formula	space group	method	remark	result
CsEr2InS4	P-6m2	ML-r2SCAN+rVV10	-	hole mass 0.8 m_e
YScxIn1−xO3 (x = 0.25)–LaScO3 heterointerface, strained to NdGaO3 (001)	-	an ML model of a dielectric-dependent hybrid + SOC	this method failed a lab check	hole barrier from the first layer into the second 0.0 eV